Estimates, from a fitted model

For each compound: ML-estimated C_44 [gigapascals]; ML-estimated energy of formation [eV atom⁻¹]
GaSn₆N₉ is 106 -0.05
PbMg₀.₆₇Sn₀.₃₃O₃ is 65 -1.74
Eu₀.₈₅Ce₀.₁₅S is 28.9 -2.45
RbIF₆ is 8.0 -1.94
Rb₂SeBr₆ is 9.4 -1.03
cubic Cd₂O (#224) is 14.3 -0.70
Al0.9In0.1As is 52 -0.55
La₀.₉₄Ru₃B₁.₆Si₀.₄ is 89 -0.47
Rb2LiBiF6 is 18.9 -2.75
Se3Sb4.03Te2.97 is 23.2 -0.20
Ta₀.₉₆W₀.₀₄ is 83 -0.02
SrLiF₃ is 50 -3.83
Pb0.63Cd0.37F2 is 22.1 -2.35
Mo₃Sb₆.₃₄Te₀.₆₆ is 69 -0.13
Rh0.06Pt0.94 is 79 0.04
BaLi₁.₆Cd₁₁.₄ is 24.0 -0.19